Machine-learning estimates for real and hypothetical materials

With ML-r²SCAN+U, we obtain for SrNiWO$_{6}$ in #149 a hole effective mass m$_{h}$* in the (001) plane of 3.2 mₑ.
With ML-r²SCAN, we obtain for Sr$_{6}$N$_{3}$I$_{2}$F in #164 a hole effective mass m$_{h}$* in the (001) plane of 8.8 mₑ.
With ML-r²SCAN+U+rVV10, we obtain for PbMnRb$_{2}$I$_{6}$ in #146 a hole effective mass m$_{h}$* in the (001) plane of 1.52 mₑ.
Calculations on TlClBr in #139 with ML-r²SCAN+rVV10 yield a hole effective mass m$_{h}$* in the (001) plane of 2.04 mₑ.
Calculations on TbBiO$_{3}$ in #148 with ML-r²SCAN yield a hole effective mass m$_{h}$* in the (001) plane of 2.31 mₑ.
Calculations on Th$_{2}$Ta$_{2}$CoNiO$_{12}$ in #102 with ML-r²SCAN+U yield a hole effective mass m$_{h}$* in the (001) plane of 2.67 mₑ.
With ML-r²SCAN, we obtain for barium hexafluoridorhodate(IV) in #166 a hole effective mass m$_{h}$* in the (001) plane of 8.4 mₑ.
With ML-r²SCAN, we obtain for SrLi$_{2}$Ru$_{3}$Se$_{12}$ in #121 a hole effective mass m$_{h}$* in the (001) plane of 1.94 mₑ.
Calculations on NaMnRhWAu$_{2}$F$_{14}$ in #163 with ML-r²SCAN+U yield a hole effective mass m$_{h}$* in the (001) plane of 5.3 mₑ.
Calculations on Na$_{2}$CaCeF$_{8}$ in #82 with ML-r²SCAN yield a hole effective mass m$_{h}$* in the (001) plane of 9.6 mₑ.
Calculations on GaB$_{4}$As$_{5}$ in #119 with ML-r²SCAN+rVV10 yield a hole effective mass m$_{h}$* in the (001) plane of 0.273 mₑ.
Calculations on Co$_{2}$ZrTi$_{4}$O$_{12}$ in #125 with ML-r²SCAN+U yield a hole effective mass m$_{h}$* in the (001) plane of 4.4 mₑ.